Estimates, from a fitted model

Columns: ML-estimated energy gap [eV]; ML-estimated volume per atom V₀ [Å³/atom]
Rb2Cr0.1Pt0.9F6 is 2.84 16.46
Cu2MnGe0.94Si0.06Se4 is 1.60 22.4
Immm PdRb2Se2 is 1.50 29.3
Ge0.78Zr0.22O2 is 4.96 10.22
K0.04Na0.46SiPb1.75S4 is 2.25 24.2
KAgSnSe3 is 1.61 28.8
Cu2Sn0.23Ge0.77S3 is 1.52 18.97
BaNb2Ag2Se11 is 1.29 26.1
Cs0.9K0.1InW3O8 is 1.28 13.77
Ca0.99Sr0.01TiO3 is 3.34 11.23
Mg4BeTe5 is 3.39 30.5
Cs4MnBr6 is 4.91 39.9
NaAg3Se2 is 0.93 21.9
BaLiPO4 is 7.37 13.49
ErNi0.8832Pd0.0768Sb (#216) is 0.13 20.7
FeAl10O16 is 4.52 9.24
KHf0.36W1.64O6 is 3.52 14.34
I4/mmm Cs2Pt0.05Pd0.95Cl4I2 is 1.56 33.2
EuCu0.9Ba2.1Fe4O12 is 0.91 11.74
AgScTe1.98Tc0.02O6 is 3.39 14.93
Mg2Ga2Se5 is 2.36 23.5
CaTb9Cr3Cd3Se22 is 1.18 23.6
dipotassium diselenide is 1.70 35.3
NaAg7C3O3 is 1.71 15.27
Cu0.68Ga0.64Ge0.245Sn0.105S2 (#122) is 2.04 19.85
Al0.56B0.44N is 5.95 8.79
Lu3In5O12 is 3.67 13.23
Li0.4Na0.6O is 2.87 10.83
Ba0.7Sr0.3I2 is 4.91 42.1
Rb2Mg3(GeS4)2 (#41) is 3.40 25.1
Sr0.92Ca0.08Al2As2O7 is 4.66 15.37
Li2Cu3Si4O12 (#62) is 3.38 11.02